Estimated by a model fitted to DFT

rutile GeO2 (space group P42/mnm), Mg on Ge's site next to interstitial Co
functional: ML-predicted DFT-HSE06
association energy (Mg_{Ge} (q = -1) + Co_{i} (q = +2) → (Mg_{Ge}-Co_{i}) (q = +1), positive = bound): 2.58 eV

cubic diamond (C), F–Co defect pair (F_{i}–Co_{C})
functional: ML-DFT-HSE06
association energy (Co_{C} (q = +2) + F_{i} (q = -1) → (Co_{C}-F_{i}) (q = +1), positive = bound): 3.38 eV